Estimates for ideal, clean interfaces

| Compound | Method | Remark | Work of separation [J/m²] |
|---|---|---|---|
| orthorhombic BaTiO₃(010)/BaHfN₂(001) interface | surrogate r2SCAN+rVV10 | - | 0.7 |
| C2/m Al2O3(100) on Fm-3m NaBr(100) | surrogate r2SCAN+rVV10 | - | 0.3 |
| YCu₅(11-21)/IrSi(101) interface | surrogate r2SCAN+rVV10 | - | 3.2 |
| LaYO₃(110)/OsP₂(001) interface | surrogate r2SCAN+rVV10 | - | 1.6 |
| BiCuS₂(001)/RbLuS₂(10-14) interface | surrogate r2SCAN+rVV10 | - | 0.5 |
| Ti₈C₅(01-15)/Na(111) interface | surrogate r2SCAN+rVV10 | - | 1.1 |
| Nb₅Si₃(110)/Hf₃AlN(001) interface | surrogate r2SCAN+rVV10 | - | 3.5 |
| NiSb₂(010)/Ba₄Sb₂O(101) interface | surrogate r2SCAN+rVV10 | this method failed a lab check: work of separation | 1 |
| Im-3m Nb(110) on P21/c SrNb2O6(101) | surrogate r2SCAN+rVV10 | this method failed a lab check: work of separation | 2.2 |
| Pt₂Ge₃(100)/TaSe₃(10-1) interface | surrogate r2SCAN+rVV10 | - | 1.1 |
| Sb(0001)/LaRh₂(100) interface | surrogate r2SCAN+rVV10 | - | 2.2 |
| Y₅Ge₃(10-10)/MoP(10-11) interface | surrogate r2SCAN+rVV10 | - | 3.4 |
| CoSn₂(100)/CuGaSe₂(101) interface | surrogate r2SCAN+rVV10 | this method failed a lab check: work of separation | 0.9 |
| ScAs(100)/TiSi₂(001) [Cmcm] interface | surrogate r2SCAN+rVV10 | - | 1.4 |
| monoclinic HfZrO₄(001) [ferroelectric hafnia (100)]/MgPdF₆(01-12) interface | surrogate r2SCAN+rVV10 | - | 1.5 |
| Al(111) bonded to B-terminated ReB₂(0001) (rhenium diboride structure) | surrogate r2SCAN+rVV10 | this method has passed no lab check, and failed one on pairs that react | 2 |